# ML-estimated energy gap of BaCl2(H2Se)6: 3.00 eV
# ML-estimated energy gap of KFe3O5: 2.23 eV
# ML-estimated energy gap of K2CoBr4: 3.25 eV
# ML-estimated energy gap of In0.29Ga0.71As: 0.97 eV
# ML-estimated energy gap of NaPrS2: 3.59 eV
# ML-estimated energy gap of SrCu3Hg3Se3Br5: 1.60 eV
# ML-estimated energy gap of Cd0.4Ca0.6S: 2.95 eV
# ML-estimated energy gap of R-3 K1.2Li1.8CaMnN3: 1.06 eV